Every entry in this file is a machine-learned estimate of what the listed functional would return, not a calculated or measured result. Some random noise has been added.

Using surrogate r2SCAN, we find that the separation energy per unit area (after relaxation, impurity kept on the side that minimizes the energy) for an interface holding fluorine at 0.91 monolayer coverage between Ag (001) and molybdenum disilicide-structured WSi2 (001) (remark: not checked against measurements) is about 0.2 J m-2.
As for W (110) in contact with Co2Si-structured Ni2Si (210) across an interface containing an amount of chlorine equivalent to 0.39 ML (remark: this method has passed no lab check, and failed one on pairs that react), the relaxed work of separation (cost per unit area of detaching the film, with the impurity on the more favourable face) with surrogate r²SCAN+rVV10 comes out at 0.5 J m-2.
The relaxed work of adhesion for the In (101)/rock salt-structured VN (001) junction incorporating 5.2 atoms/nm² of magnesium (remark: not checked against measurements), according to surrogate r2SCAN, is about 0.9 J m-2.
Turning to the NiAl (110)/α-MoB-structured MoB (110) interface with chlorine impurities at 8.1e14 cm⁻² (remark: not checked against measurements), the surrogate r2SCAN interfacial work of separation amounts to 0.63 J m-2.
Surrogate r2SCAN predicts the interfacial work of separation (both surfaces relaxed, impurity retained by the one that binds it more strongly) for Ag (001) on ZrO2 (100) (polar orthorhombic hafnia type) with sulfur at a dose of 1.4e15 cm^-2 trapped beneath the film (remark: not checked against measurements) to be 0.1 J m-2.
The table lists the surrogate r²SCAN+rVV10 relaxed work of separation (cost per unit area of detaching the film, with the impurity on the more favourable face) for the Co (0001)-on-fluorite-structured CeO2 (111) interface carrying 0.57 ML of boron (remark: this method failed a lab check: a work of adhesion's change between two substrates) as about 1.78 J m-2.
